According to ML-r2SCAN meta-GGA, η-Nb₃Cr₃C(111) has an adsorption energy of CH3 by r2SCAN of -0.73 eV. According to ML-r²SCAN+rVV10, the Au(001)/AlF₃(112̄0) interface (remark: this method failed a lab check) has a work of separation of 0.26 J/m². At the ML-r²SCAN+rVV10 level, monoclinic lithium magnesium indium selenide (LiMgInSe₃) (Cm, no. 8) shows a shear modulus of 15.3 GPa. According to ML-DD-r²SCANH with spin-orbit coupling, triclinic Ba₆TiTeRh₂Se₁₁ (P1, no. 1) has a predicted band gap of 1.39 eV.